{"compound": "Pt2Te3 on Si(111)", "method": "ML-r²SCAN with HSE06 band edges", "remark": "this method failed a lab check", "Schottky barrier to the conduction band [eV]": 0.67}
{"compound": "Mo3P/ZnO(000-1) interface", "method": "ML-r²SCAN with HSE06 band edges", "remark": "this method failed a lab check", "Schottky barrier to the conduction band [eV]": 0.02}
{"compound": "HfC/CdSe(10-10) interface", "method": "ML-r²SCAN with HSE06 band edges", "remark": "this method failed a lab check", "Schottky barrier to the conduction band [eV]": -0.20}
{"compound": "LaZn5/c-BN(110) interface", "method": "ML-r²SCAN with HSE06 band edges", "remark": "this method failed a lab check", "Schottky barrier to the conduction band [eV]": 2.22}